According to ML-r2SCAN+rVV10 with HSE06 band edges, the TaN (100)–TiS3 monolayer interface (remark: this method failed a lab check) has an electron barrier of 0.0 eV.
According to ML-r2SCAN+rVV10 with HSE06 band edges, monolayer ZrSe3 on Ru(10-10) (remark: this method failed a lab check) has an electron barrier of 0.2 eV.
At the ML-r2SCAN+rVV10 with HSE06 band edges level, the TiN (110)–MoS2 monolayer interface (remark: this method failed a lab check) shows an electron barrier of 0.3 eV.
According to ML-r2SCAN+rVV10 with HSE06 band edges, monolayer ZrSe2 on TaC(100) (remark: this method failed a lab check) has an electron barrier of 0.2 eV.
At the ML-r2SCAN+rVV10 with HSE06 band edges level, the Au (111)–PtTe2 monolayer interface (remark: this method failed a lab check) shows an electron barrier of 0.7 eV.
According to ML-r2SCAN+rVV10 with HSE06 band edges, the Mg (0001)–HfSe2 monolayer interface (remark: this method failed a lab check) has an electron barrier of 0.2 eV.
At the ML-r2SCAN+rVV10 with HSE06 band edges level, the TiTe2–MoSSe monolayer (Se side down) interface (remark: this method failed a lab check) shows an electron barrier of 1.3 eV.
According to ML-r2SCAN+rVV10 with HSE06 band edges, monolayer MoSe2 on NbS2 (remark: this method failed a lab check) has an electron barrier of 1.8 eV.
According to ML-r2SCAN+rVV10 with HSE06 band edges, monolayer ZrSe2 on Rh(111) (remark: this method failed a lab check) has an electron barrier of 0.4 eV.
According to ML-r2SCAN+rVV10 with HSE06 band edges, monolayer PtSe2 on Nb2CS2 (remark: this method failed a lab check) has an electron barrier of 1.4 eV.
According to ML-r2SCAN+rVV10 with HSE06 band edges, monolayer MoSSe (S side down) on Pb(100) (remark: this method failed a lab check) has an electron barrier of 0.3 eV.
According to ML-r2SCAN+rVV10 with HSE06 band edges, the Os (0001)–BiOBr monolayer interface (remark: this method failed a lab check) has an electron barrier of -0.4 eV.